| Formula | Space group | Case | Method | Remark | ε(-1/0) − Ev [eV] |
|---|---|---|---|---|---|
| Sr3ZrO5 | No. 12 | Mg_Zr center | ML-hybrid DFT (HSE06) | further charges may be stable | 0.96 |
| Cs2S2 | No. 189 | V_Cs center | ML-r2SCAN+rVV10 with HSE06 band edges | further charges may be stable | 1.03 |
| UV4SO16 | No. 15 | Mn_V center | ML-hybrid DFT (HSE06) | further charges may be stable | 2.18 |
| Ca2Si | No. 62 | Li_Ca center | ML-hybrid DFT (HSE06) | further charges may be stable | 0.00 |
| AgAlSeO | No. 9 | Co_Al center | ML-hybrid DFT (HSE06) | further charges may be stable | 0.56 |
| AgInGeSe4 | I-4 | In on Ge's site | ML-hybrid DFT (HSE06) | further charges may be stable | 0.16 |
| Ca2Al2Ge2Te | No. 166 | V_Ge center | ML-hybrid DFT (HSE06) | further charges may be stable | 0.37 |
| LaErAg2Se4 | No. 35 | V_Ag center | ML-hybrid DFT (HSE06) | further charges may be stable; 4f levels left out | 0.01 |
| BaAu2O4 | I41/a | F on O's site | ML-hybrid DFT (HSE06) | further charges may be stable | 2.34 |
| MgCrO4 | No. 2 | Mg_i center | ML-hybrid DFT (HSE06) | further charges may be stable | 3.75 |
| chalcopyrite CuBS2 | - | N_S center | ML-r2SCAN with HSE06 band edges | further charges may be stable | 0.37 |
| Cu2SiSnP2O10 | No. 15 | Co_Cu center | ML-r2SCAN with HSE06 band edges | further charges may be stable | 2.90 |